Estimates from a network trained on simulations for known or invented materials.

At the ML-r2SCAN+rVV10 level, BL MnVS4 (remark: this method failed a lab check) shows a work of separation of 0.349 J/m².
At the ML-r2SCAN+rVV10 level, BL LaSe2S (remark: this method failed a lab check) shows a work of separation of 0.364 J/m².
According to ML-r2SCAN+rVV10, bilayer CoNiS4 (remark: this method failed a lab check) has a work of separation of 0.791 J/m².
According to ML-r2SCAN+rVV10, bilayer Nb3SeCl7 (remark: this method failed a lab check) has a work of separation of 0.240 J/m².
According to ML-r2SCAN+rVV10, BL TiS (remark: this method failed a lab check) has a work of separation of 0.458 J/m².
According to ML-r2SCAN+rVV10, BL Ge5V2Se4 (remark: this method failed a lab check) has a work of separation of 0.364 J/m².
At the ML-r2SCAN+rVV10 level, BL TaRuTe4 (remark: this method failed a lab check) shows a work of separation of 0.365 J/m².
According to ML-r2SCAN+rVV10, BL CuTe2Cl (remark: this method failed a lab check) has a work of separation of 0.329 J/m².
According to ML-r2SCAN+rVV10, BL La2AsI2 (remark: this method failed a lab check) has a work of separation of 0.205 J/m².
At the ML-r2SCAN+rVV10 level, BL CoISe4 (remark: this method failed a lab check) shows a work of separation of 0.331 J/m².
According to ML-r2SCAN+rVV10, BL InTeBr (remark: this method failed a lab check) has a work of separation of 0.203 J/m².
At the ML-r2SCAN+rVV10 level, bilayer CaAsSe3 (remark: this method failed a lab check) shows a work of separation of 0.248 J/m².
According to ML-r2SCAN+rVV10, BL NbOsS4 (remark: this method failed a lab check) has a work of separation of 0.370 J/m².
At the ML-r2SCAN+rVV10 level, BL SnTeSe4 (remark: this method failed a lab check) shows a work of separation of 0.271 J/m².
According to ML-r2SCAN+rVV10, BL Pd2CrTe2 (remark: this method failed a lab check) has a work of separation of 0.497 J/m².
According to ML-r2SCAN+rVV10, bilayer Zn3Fe2O5Br2 (remark: this method failed a lab check) has a work of separation of 0.299 J/m².
At the ML-r2SCAN+rVV10 level, bilayer CoTe (remark: this method failed a lab check) shows a work of separation of 0.368 J/m².
According to ML-r2SCAN+rVV10, BL MoZnSO6 (remark: this method failed a lab check) has a work of separation of 0.450 J/m².
According to ML-r2SCAN+rVV10, BL MgAl2Te4 (remark: this method failed a lab check) has a work of separation of 0.226 J/m².
At the ML-r2SCAN+rVV10 level, BL CuF(OH) (remark: this method failed a lab check) shows a work of separation of 0.862 J/m².
According to ML-r2SCAN+rVV10, bilayer Li2Pt(OH)6 (remark: this method failed a lab check) has a work of separation of 0.720 J/m².
At the ML-r2SCAN+rVV10 level, BL ScOBr (remark: this method failed a lab check) shows a work of separation of 0.213 J/m².
At the ML-r2SCAN+rVV10 level, bilayer ZnI2 (remark: this method failed a lab check) shows a work of separation of 0.189 J/m².
According to ML-r2SCAN+rVV10, bilayer MnCl2 (remark: this method failed a lab check) has a work of separation of 0.188 J/m².